crystal	space group	functional	remark	result
ErCr2Ge2	I4/mmm	ML-DFT (r2SCAN)	4f levels left out	estimated band gap 0.00 eV
Ga₂In₃Sr	Fmm2, No. 42	ML-DFT (r2SCAN)	-	formation enthalpy -0.28 eV per atom
Pt(Os) alloy at 550 K	-	ML-DFT (r2SCAN)	-	free energy of grain boundary segregation 0.01 eV
Pt₃Al₂Y	P4/mmm, No. 123	ML-DFT (r2SCAN)	-	unscreened plasma frequency 5.75 eV